Estimates, from a fitted model

For each compound: ML-estimated a lattice parameter [nm]; ML-estimated formation enthalpy per atom [eV/atom]; ML-estimated thermal conductivity k [W/(m K)]
CeCu2As2 (I4/mmm), 0.4175, -0.73, 3.89
Eu0.54Co3.6Fe0.4Sb12 (Im-3), 0.989, -0.20, 2.76
Mo0.99V0.01Se2 (P63/mmc), 0.3256, -0.80, 27.9
Mn0.25Fe0.75Ge (P2_13), 0.5471, -0.13, 2.92
RuW (P6_3/mmc), 0.2751, -0.02, 43.9
Fe3CoWO6 (R-3c), 0.6026, -1.6, 3.07
K3YCo3C12S12I (P6_322), 0.993, -0.28, 1.96
Co2Si0.2Ge0.8 (Fm-3m), 0.5801, -0.23, 8.6
Mg23TlCu6 (Fm-3m), 1.072, -0.05, 50
CuGa2S3.76Se0.24 (Fd-3m), 0.860, -0.79, 2.35
CrFe2Ni2O5 (P4/mbm), 0.4118, -1.6, 4.87
SrMnScBiO6 (R-3c), 0.653, -2.5, 1.57
Sc2Pd2O7 (Fd-3m), 0.950, -2.1, 7.6
Na2Ba3As3 (P-6m2), 0.776, -1.0, 1.41
ZnIr (P4/mmm), 0.2708, -0.23, 89
HoMgGaO4 (R-3m), 0.3581, -3.1, 6.9
CsTlF4 (I4_1/a), 0.634, -2.3, 1.17
Ba4P2O (I4/mmm), 0.5032, -1.6, 0.85
Fe2.397Mn0.5292Ba0.0588O4 (Fd-3m), 0.832, -1.8, 6.3
Zn2B2PH3F18 (P6_3/mmc), 0.791, -2.6, 1.22
Zr3SnC (Pm-3m), 0.4210, -0.8, 13.4
RbSbF3 (Pm-3m), 0.5082, -2.4, 1.32
LiCd0.55Ga0.45 (Fd-3m), 0.723, -0.28, 57
IrFeMnGa (F-43m), 0.5742, -0.29, 7.5
HfPd4Sb4Zr2 (I-42m), 0.675, -0.79, 2.58
La3LiRuO6 (R-3c), 0.844, -3.0, 1.60
InAsSe4 (I4_1/amd), 0.645, -0.28, 1.16
Ba3CoTaO7 (I4/mmm), 0.5412, -2.9, 1.45
PbMg0.13Nb0.87O3 (Pm-3m), 0.4060, -2.3, 1.50
Cs3NiI5 (I4/mcm), 1.028, -1.2, 0.501
Cu2Zn0.33Fe0.67SnS4 (I-42m), 0.5632, -0.53, 2.56
SrMnWO6 (P312), 0.5205, -2.5, 3.21